monoclinic PrIn₂OF₇ (space group P2) by ML-HSE06 → high-frequency relative permittivity 2.54
La5CuS8 (space group I-4) by ML-HSE06, on the structure from r2SCAN+rVV10 → ε∞ (HSE06) 7.16
Na6Ag7Hg7PbI29 (space group P-1) by ML-r2SCAN → high-frequency relative permittivity 4.72
cubic Gd₂(CO₃)₃ (space group I2₁3) by ML-HSE06 → high-frequency relative permittivity 2.65
tetragonal Ba₂SnF₈ (space group P4/mmm) by ML-r2SCAN and HSE06 → high-frequency relative permittivity 2.13
orthorhombic Na₂SrCl₄ (space group Cmc2₁) by ML-r2SCAN → high-frequency relative permittivity 2.55
K4RbYTiF12 (space group Pmmn) by ML-r2SCAN → high-frequency relative permittivity 2.06
tetragonal La₂MnTi₃O₁₀ (space group I4̄m2) by ML-HSE06 → high-frequency relative permittivity 4.78